- single-layer ZrNCl/PdBi2 interface: ML-r2SCAN+rVV10 unrelaxed separation energy per unit area 0.29 J m⁻²
- single-layer SnS2/Ni (111) interface: ML-r2SCAN+rVV10 unrelaxed separation energy per unit area 2.83 J m⁻²
- single-layer ZrSe3/NbC (100) interface: ML-r2SCAN+rVV10 unrelaxed separation energy per unit area 1.17 J m⁻²
- single-layer PdS2/Au (110) interface: ML-r2SCAN+rVV10 unrelaxed separation energy per unit area 0.85 J m⁻²
- single-layer WSe2/Cu3Au (111) interface: ML-r2SCAN+rVV10 unrelaxed separation energy per unit area 0.69 J m⁻²
- single-layer MoSSe (Se side down)/Ir (110) interface: ML-r2SCAN+rVV10 unrelaxed separation energy per unit area 1.68 J m⁻²
- single-layer BiOI/W (111) interface: ML-r2SCAN+rVV10 unrelaxed separation energy per unit area 0.90 J m⁻²
- single-layer antimonene/Hf (0001) interface: ML-r2SCAN+rVV10 unrelaxed separation energy per unit area 1.93 J m⁻²